Predictions of a model fitted to DFT for known or invented materials

compound	method	remark	φBn [eV]
film of CsCl-type SmRh(110) on SiO₂(001) [P4₁2₁2]	ML-r2SCAN+rVV10 with HSE06 band edges	this method failed a lab check; 4f levels left out	2.7
Pm-3m Sc3InN(110) on Pmc21 AlGaN2(100) [wurtzite (11-20)], fit 3	ML-r2SCAN+rVV10 with HSE06 band edges	this method failed a lab check	1.6
film of TaN(101̄0) [P6̄m2] on hexagonal MoSe₂(0001)	ML-r2SCAN+rVV10 with HSE06 band edges	this method failed a lab check	1.2
film of tetragonal Mo₂B(211) on tetragonal Ag₂BaGeS₄(001)	ML-r2SCAN+rVV10 with HSE06 band edges	this method failed a lab check	0.8
film of TiSi₂(010) [Cmcm] on cubic ZrO₂(111)	ML-r2SCAN+rVV10 with HSE06 band edges	this method failed a lab check	1.0
film of tetragonal Zr₂Si(101) on cubic BaSnO₃(100)	ML-r2SCAN+rVV10 with HSE06 band edges	this method failed a lab check	-0.7
film of cubic TiW(110) [bcc (110)] on chalcopyrite CaGeN₂(101)	ML-r2SCAN+rVV10 with HSE06 band edges	this method failed a lab check	1.4
film of hexagonal TaB₂(101̄1) on half-Heusler YNiSb(110)	ML-r2SCAN+rVV10 with HSE06 band edges	this method failed a lab check	0.1
film of cubic TiC(100) on tetragonal ZnSnAs₂(100), lattice match 3	ML-r2SCAN+rVV10 with HSE06 band edges	this method failed a lab check	0.3
film of tetragonal TiAl₃(101) on rhombohedral Bi₂Te₃(0001)	ML-r2SCAN+rVV10 with HSE06 band edges	this method failed a lab check	-0.6
film of fcc Ag(110) on orthorhombic ZnGeN₂(010)	ML-r2SCAN+rVV10 with HSE06 band edges	this method failed a lab check	1.3
film of cubic PtSn₂(111) on cubic LaN(100)	ML-r2SCAN+rVV10 with HSE06 band edges	this method failed a lab check	-0.4
film of hexagonal YGa₂(0001) on tetragonal Bi₂O₂Te(101)	ML-r2SCAN+rVV10 with HSE06 band edges	this method failed a lab check	-0.7
film of cubic TaC(100) on cubic ZnGa₂O₄(100)	ML-r2SCAN+rVV10 with HSE06 band edges	this method failed a lab check	0.6
Pm-3m RuAl(110) on R-3m BaSiF6(11-20)	ML-r2SCAN+rVV10 with HSE06 band edges	this method failed a lab check	3.9
film of hexagonal NbB₂(101̄1) on cubic SrTe(100)	ML-r2SCAN+rVV10 with HSE06 band edges	this method failed a lab check	0.8
film of hexagonal Pt₂B(0001) on orthorhombic Ag₂BaSnSe₄(001)	ML-r2SCAN+rVV10 with HSE06 band edges	this method failed a lab check	0.8
Pm-3m LuMg(100) on P42/mnm Bi2MgO6(110)	ML-r2SCAN+rVV10 with HSE06 band edges	this method failed a lab check	-0.9
film of tetragonal Mo₂B(001) on rhombohedral LaAlO₃(101̄4)	ML-r2SCAN+rVV10 with HSE06 band edges	this method failed a lab check	1.2
P63/mmc Ti(10-11) on P-3m1 CaMg2Bi2(0001)	ML-r2SCAN+rVV10 with HSE06 band edges	this method failed a lab check	0.3
film of cubic AuZn(110) on tetragonal HfO₂(001)	ML-r2SCAN+rVV10 with HSE06 band edges	this method failed a lab check	1.7
film of MAX-phase Ti₂AlN(0001) on orthorhombic SrCO₃(100)	ML-r2SCAN+rVV10 with HSE06 band edges	this method failed a lab check	1.6
I4/mmm VNi3(001) on Pnma CuSbS2(001)	ML-r2SCAN+rVV10 with HSE06 band edges	this method failed a lab check	0.6
film of cubic ScS(100) on cubic GeTe(100)	ML-r2SCAN+rVV10 with HSE06 band edges	this method failed a lab check	0.0